Calculated results with some random noise added

A defect pair of a vacant oxygen site and a nitrogen-for-oxygen substitution (Va_O–N_O) in monoclinic HfO₂ (P2₁/c) was studied in approximate HSE06, where its pairing energy (N_O• + Va_O•• → (N_O–Va_O)•••, isolated defects minus complex) equals -0.07 eV.